Estimates for ideal, clean interfaces

Compound & Theory & Remark & Work of separation [J/m²] \\
\hline
hexagonal NdGa$_2$(10$\bar{1}$1) deposited on rhombohedral Sb(0001) & ML-predicted r2SCAN+rVV10 & - & 1 \\
CrB-type TaB(001) deposited on γ′-Cu$_3$Al(001) & ML-predicted r2SCAN+rVV10 & - & 4.1 \\
rhombohedral HgIn(10$\bar{1}$4) deposited on hexagonal Ru(0001) & ML-predicted r2SCAN+rVV10 & - & 2.6 \\
orthorhombic Nb$_3$B$_4$(001) deposited on tetragonal BaO$_2$(110) & ML-predicted r2SCAN+rVV10 & this method failed a lab check: work of separation & 4.5 \\
hexagonal YGa$_2$(11$\bar{2}$0) deposited on tetragonal CuAl$_2$(110) & ML-predicted r2SCAN+rVV10 & - & 2.3 \\
C2/m Ta2Te3(20-1) on P4/nmm HfSiS(001) & ML-predicted r2SCAN+rVV10 & - & 0.3 \\
tetragonal Ir$_3$Si(001) deposited on hexagonal Dy(0001) & ML-predicted r2SCAN+rVV10 & - & 4.9 \\
monoclinic CaGa$_4$O$_7$(100) deposited on orthorhombic SiS$_2$(100) & ML-predicted r2SCAN+rVV10 & - & 0.4 \\
Ba(110) on top of Sn-ended orthorhombic perovskite-structured SrSnO$_3$(010) & ML-predicted r2SCAN+rVV10 & this method failed a lab check: a work of adhesion's change between two substrates & 2.8 \\
I4/mmm Pt2Si(100) on P4/mbm V3B2(110) & ML-predicted r2SCAN+rVV10 & - & 4.9 \\
Pnnm NiSb2(010) on F-43m ZnS(100) & ML-predicted r2SCAN+rVV10 & this method failed a lab check: work of separation & 0.5 \\
P42/mnm MoO2(100) on P42/nmc ZrO2(100) & ML-predicted r2SCAN+rVV10 & this method failed a lab check: work of separation & 1.2 \\